Values estimated by a neural network for real and hypothetical materials (not simulated directly)

| formula | space group | case | method | diffusion barrier [eV] |
|---|---|---|---|---|
| CaNi2P4 | Fddd, orthorhombic | Ca vacancy hopping, ion charge: 2, path: the easiest | ML-HSE06 on a learned potential's paths | 2.31 |